## rhombohedral rhodium cobalt hydride Rh₄CoH₆ (R3̄c)
ML-r²SCAN results
highest phonon frequency: 1527 cm-1

## monoclinic Ba₂SmSbO₆ (P2₁/c)
ML-r²SCAN results
highest phonon frequency: 736 cm-1

## orthorhombic zinc manganese gallium sulfide ZnMnGaS₄ (Imma)
ML-r²SCAN results
highest phonon frequency: 375 cm-1

## cubic strontium manganese titanium oxide Sr₂MnTiO₆ (Fm3̄m)
ML-r2SCAN+U results
highest phonon frequency: 843 cm-1